Machine-learning estimates, not calculations

Calculations on P6_222 TaGe2(10-10)/I4/mcm W5Si3(110) with ML-r²SCAN+rVV10 yield a work per unit area to separate the interface into two free surfaces of 3.6 J/m^2.

With ML-r²SCAN+rVV10, we obtain for Pm-3m Ni3Ge(100)/I4/mcm Nb5Si3(100) a work per unit area to separate the interface into two free surfaces of 5.3 J/m^2.

Calculations on P6/mmm ScB2(10-11)/F-43m InSb(110) with ML-r²SCAN+rVV10 (remark: this method failed a lab check: work of separation) yield a work per unit area to separate the interface into two free surfaces of 1.4 J/m^2.

With ML-r²SCAN+rVV10, we obtain for Fd-3m Ti2C(100)/Fd-3m LiZn(100) a work per unit area to separate the interface into two free surfaces of 2.6 J/m^2.